Output of a DFT surrogate.

Crystal; Space group; System; Method; Remark; Result
Fe3Zn10; Fmm2; (001) surface; ML-r2SCAN; -; surface energy 1.26 J/m²
LaAgTeS; R-3m; interstitial Ag; ML-r2SCAN+rVV10 with HSE06 band edges; further charges may be stable; transition level above valence band (+1/0) 2.01 eV
Ti2Y2Ge2N; #139; -; ML-r2SCAN; -; bulk modulus 115 GPa
Sc2NaKCl8; #10; -; ML-r2SCAN+rVV10; -; hole mass 4.7 m_e
V3Tl2CsO6F6; #15; temperature: 300; ML-r2SCAN; -; mean lattice thermal conductivity with one isotope of each element at 300 K by the Boltzmann equation in r2SCAN 0.65 W/(m K)
Pb3Mn9S2; #164; (11-20) surface plane; ML-r2SCAN; -; surface energy 0.73 J/m²
3C-Ag; -; dilute solid solution of indium; ML-r2SCAN; -; heat of solution from its element -0.28 eV
Zn3Ca3AsN2; #44; V_{N}⁰, N-rich chemical potentials; ML-r2SCAN+rVV10; -; formation energy 1.80 eV